Estimates, from a fitted model

# ML-estimated highest optical mode frequency [cm⁻¹]; ML-estimated volume per atom [Å³ per atom]
SeTe2 | 180, 30.6
CdAg2GeSe4 | 279, 25.8
LiAlH2CO5 (space group Imma) | 3349, 9.23
rhodium barium silicide RhBa4Si4 | 407, 29.2
neodymium gallium germanide NdGaGe | 247, 21.7
rubidium silver oxide RbAgO2 | 637, 20.3
YMg2SbO6 | 728, 11.57
GaSbGe2Te5 | 212, 29.5
rubidium strontium palladium iodide Rb6Sr2PdI14 | 163, 45.4
HfMg6P2H2N4 | 1515, 13.71
Be3SiAgRhS7 | 680, 16.77
calcium indium phosphide Ca3In2P4 | 334, 24.1
vanadium iron chromium oxide VFeCrO7 | 1010, 13.80
rubidium lithium indium bromide Rb2LiInBr6 | 246, 31.7
scandium platinum oxide Sc2Pt2O7 (space group Fd-3m) | 733, 10.87
copper palladium selenide CuPdSe3 (space group R-3) | 247, 20.3
bismuth magnesium oxide BiMgO3 | 605, 12.41
K3AsS3 (space group P213) | 367, 29.1
InP0.71Sb0.29 | 313, 27.6
YP5S14 | 634, 25.2
SnO2F (space group R-3m) | 820, 12.65
sodium calcium lead fluoride NaCaPb2F7 | 422, 15.35
Gd0.75Y0.25Cd intermetallic | 130, 26.2
Si0.8Ge0.2O2 | 1174, 12.75